Formula, Theory, Remark, Estimated Tauc gap [eV]
glassy (Al2O3)0.282(SiO2)0.462(SrO)0.256, ML-r2SCAN with HSE06's shift, a learned potential made the glass; this method failed a lab check, 6.11
amorphous Nb68Zr24Si8 oxide, ML-r2SCAN with HSE06's shift, a learned potential made the glass; this method failed a lab check, 4.27
"glassy B2O3–Sc2O3 (68 mol% B2O3, 32 mol% Sc2O3)", ML-r2SCAN with HSE06's shift, a learned potential made the glass; this method failed a lab check, 6.20
glassy Li7Si27Te66 (at.%), ML-r2SCAN with HSE06's shift, a learned potential made the glass; this method failed a lab check, 1.03
glassy W13As23Te64 (at.%), ML-r2SCAN with HSE06's shift, a learned potential made the glass; this method failed a lab check, 0.81
glassy Ti30Te47Se23 (at.%), ML-r2SCAN with HSE06's shift, a learned potential made the glass; this method failed a lab check, 1.18
glassy Si0.86La0.14O0.59N0.89, ML-r2SCAN with HSE06's shift, a learned potential made the glass; this method failed a lab check, 4.71
glassy Ge6Si12Se65S17 (at.%), ML-r2SCAN with HSE06's shift, a learned potential made the glass; this method failed a lab check, 1.77
glassy Ag9Ge9Sb24Se58 (at.%), ML-r2SCAN with HSE06's shift, a learned potential made the glass; this method failed a lab check, 1.35
glassy Ga17Ge16Te21Se46 (at.%), ML-r2SCAN with HSE06's shift, a learned potential made the glass; this method failed a lab check, 1.05
glassy Ge20Sb32Se48 (at.%), ML-r2SCAN with HSE06's shift, a learned potential made the glass; this method failed a lab check, 0.82
amorphous Si89Fe11 oxynitride with 23% N, ML-r2SCAN with HSE06's shift, a learned potential made the glass; this method failed a lab check, 4.52
amorphous Al55Sr45 oxide, ML-r2SCAN with HSE06's shift, a learned potential made the glass; this method failed a lab check, 4.98
glassy Hf0.52Al0.26Y0.22O1.03N0.49, ML-r2SCAN with HSE06's shift, a learned potential made the glass; this method failed a lab check, 3.80
glassy (ZrO2)0.452(TiO2)0.418(Al2O3)0.13, ML-r2SCAN with HSE06's shift, a learned potential made the glass; this method failed a lab check, 4.31
melt-quenched amorphous Al64Si28Sb8 (at.%), ML-r2SCAN with HSE06's shift, a learned potential made the glass; this method failed a lab check, 1.63
amorphous La50Cr28Si15Fe7 oxynitride with 32% N, ML-r2SCAN with HSE06's shift, a learned potential made the glass; this method failed a lab check, 3.42
glassy Ga36As48S16 (at.%), ML-r2SCAN with HSE06's shift, a learned potential made the glass; this method failed a lab check, 1.27
glassy Zr0.51Si0.49O1.08N0.61, ML-r2SCAN with HSE06's shift, a learned potential made the glass; this method failed a lab check, 3.71
glassy Ge34Te22S44 (at.%), ML-r2SCAN with HSE06's shift, a learned potential made the glass; this method failed a lab check, 1.10
glassy (ZrO2)0.634(Ga2O3)0.242(TiO2)0.124, ML-r2SCAN with HSE06's shift, a learned potential made the glass; this method failed a lab check, 4.56
glassy (SiO2)0.452(TiO2)0.362(B2O3)0.13(SnO2)0.056, ML-r2SCAN with HSE06's shift, a learned potential made the glass; this method failed a lab check, 4.60
amorphous Sn56In31Hf13 oxide, ML-r2SCAN with HSE06's shift, a learned potential made the glass; this method failed a lab check, 2.55
amorphous Ti64Al25Zr11 oxide, ML-r2SCAN with HSE06's shift, a learned potential made the glass; this method failed a lab check, 4.13
glassy Si0.73Al0.21La0.06O1.31N0.37, ML-r2SCAN with HSE06's shift, a learned potential made the glass; this method failed a lab check, 5.70
glassy Ge13Sb5Te33Se49 (at.%), ML-r2SCAN with HSE06's shift, a learned potential made the glass; this method failed a lab check, 1.01
glassy (BaO)0.46(WO3)0.28(TiO2)0.26, ML-r2SCAN with HSE06's shift, a learned potential made the glass; this method failed a lab check, 4.62
glassy Si0.89Ca0.11O0.52N0.92, ML-r2SCAN with HSE06's shift, a learned potential made the glass; this method failed a lab check, 4.90
amorphous Cu48Zr33Hf19 oxide, ML-r2SCAN with HSE06's shift, a learned potential made the glass; this method failed a lab check, 4.07
amorphous Si71Al29 oxynitride with 75% N, ML-r2SCAN with HSE06's shift, a learned potential made the glass; this method failed a lab check, 4.79
amorphous Si59La29Zr12 oxide, ML-r2SCAN with HSE06's shift, a learned potential made the glass; this method failed a lab check, 6.02
glassy Te75In25, ML-r2SCAN with HSE06's shift, a learned potential made the glass; this method failed a lab check, 0.79